Ga3MgCa in Pmn21, #31 by ML-r2SCAN → least unscreened plasma energy over polarisations 2.91 eV